Machine-learning estimates, not calculations

{"compound": "F-43m GaAs(110) on F-43m ZnS(110)", "method": "ML-estimated r2SCAN+rVV10", "ideal work of separation (W_sep) [J m-2]": 1.4}
{"compound": "Bi3Se4(0001)/Cd2GeAs4(100) interface", "method": "ML-estimated r2SCAN+rVV10", "remark": "this method failed a lab check: work of separation", "ideal work of separation (W_sep) [J m-2]": 0.32}
{"compound": "SrPd2(100)/Al(100) interface", "method": "ML-estimated r2SCAN+rVV10", "ideal work of separation (W_sep) [J m-2]": 3.19}
{"compound": "Ca3WO6(001)/TiS3(001) interface", "method": "ML-estimated r2SCAN+rVV10", "ideal work of separation (W_sep) [J m-2]": 0.42}
{"compound": "P21/m HfS3(001) on F-43m AlSb(110)", "method": "ML-estimated r2SCAN+rVV10", "ideal work of separation (W_sep) [J m-2]": 0.37}
{"compound": "CuPN2(110)/AlN(10-10) interface", "method": "ML-estimated r2SCAN+rVV10", "ideal work of separation (W_sep) [J m-2]": 1.85}
{"compound": "CoCr2O4(111)/MgGeP2(100) interface", "method": "ML-estimated r2SCAN+rVV10", "ideal work of separation (W_sep) [J m-2]": 1.7}
{"compound": "AgMg(110)/Pb-terminated PbTiO3(100) (tetragonal perovskite structure) interface", "method": "ML-estimated r2SCAN+rVV10", "remark": "this method failed a lab check: a work of adhesion's change between two substrates", "separation work [J m-2]": 0.88}